{"formula": "crystalline Zr3TiN4 on amorphous HfO2", "xc": "ML-r²SCAN", "remark": "a learned potential made the glass", "W_sep (unrelaxed) [J m⁻²]": 2.2}
{"formula": "Ag(001) on a MgGa2O4(001) substrate", "xc": "ML-r²SCAN+rVV10 with HSE06 band edges", "Ec − EF at the interface [eV]": 1.3}
{"formula": "MnHfZn4", "sg": "Pmmm", "xc": "ML-r²SCAN", "bulk modulus B0 [GPa]": 104}
{"formula": "P63mc ZnO(0001)A on Pnma CaSnO3(010)", "xc": "ML-r²SCAN+rVV10", "remark": "this method failed a lab check", "work of separation (WoS) [J m⁻²]": 2.3}
{"formula": "Cu3TaSe2S2", "sg": "Cmm2", "xc": "ML-r²SCAN+rVV10", "ΔEf [eV atom⁻¹]": -0.6}
{"formula": "HgSnAs4", "sg": "P41", "xc": "ML-HSE06", "predicted Eg [eV]": 0.8}
{"formula": "potassium sodalite (K4Al3Si3O12Cl)", "case": "calculated at 300 K", "xc": "ML-r²SCAN", "lattice thermal conductivity κl in the absence of isotopic disorder [W m-1 K-1]": 2.5}
{"formula": "BaZrO3(100) (Pm-3m) with a Ga2AsP(100) (P-4m2) [zincblende (110)] overlayer", "xc": "ML-r²SCAN+rVV10 with HSE06 band edges", "ΔEv (Ga2AsP relative to BaZrO3) [eV]": 2.5}